Machine-learning estimates, not calculations

strontium metatantalate (100) on top of lithium antimonide (110) | ML-estimated r2SCAN+rVV10 | work of separation: 0.93 J/m²
NdCd(110) on top of tellurium trioxide (01-12) | ML-estimated r2SCAN+rVV10 (remark: this method failed a lab check: work of separation) | work of separation: 4.89 J/m²
Ag3Sn(100) on top of gallium arsenide (110) | ML-estimated r2SCAN+rVV10 (remark: this method failed a lab check: work of separation) | work of separation: 0.9 J/m²
Pd3Sn(110) on top of potassium magnesium hydride (110) | ML-estimated r2SCAN+rVV10 (remark: this method failed a lab check: work of separation) | work of separation: 2.12 J/m²
TmAu(111) on top of BaCu2Se2(101) | ML-estimated r2SCAN+rVV10 (remark: this method failed a lab check: work of separation) | work of separation: 2.04 J/m²
iridium(001) on Ti-terminated Ti2AlC(0001) | ML-estimated r2SCAN+rVV10 (remark: this method has passed no lab check, and failed one on pairs that react) | work of separation: 6.98 J/m²
cubic cesium lead bromide (110) on top of antimony selenide (100) | ML-estimated r2SCAN+rVV10 | work of separation: 0.22 J/m²
lithium oxide (111) on top of indium vanadate (010) | ML-estimated r2SCAN+rVV10 | work of separation: 0.57 J/m²
pentamolybdenum trisilicide (110) on top of NbAu2(10-10) | ML-estimated r2SCAN+rVV10 | work of separation: 4.42 J/m²
titanium(10-10) on top of gadolinium niobate (010) | ML-estimated r2SCAN+rVV10 (remark: this method failed a lab check: work of separation) | work of separation: 2.46 J/m²
barium hexafluorotitanate (01-12) on top of beryllium selenide (100) | ML-estimated r2SCAN+rVV10 | work of separation: 0.8 J/m²
YAg(100) on top of Nb5N6(10-10) | ML-estimated r2SCAN+rVV10 | work of separation: 4.66 J/m²
iron(100) on top of yttrium platinum antimonide (100) | ML-estimated r2SCAN+rVV10 (remark: this method failed a lab check: work of separation) | work of separation: 2.13 J/m²
dirhodium phosphide (110) on top of AlGaAs2(112) [zincblende (110)] | ML-estimated r2SCAN+rVV10 (remark: this method failed a lab check: work of separation) | work of separation: 2.16 J/m²
lithium bromide (110) on top of zinc selenide (110) | ML-estimated r2SCAN+rVV10 | work of separation: 0.66 J/m²
R-3m PtTe(0001) on R-3m Sr2NBr(0001) | ML-estimated r2SCAN+rVV10 (remark: this method failed a lab check: work of separation) | work of separation: 0.26 J/m²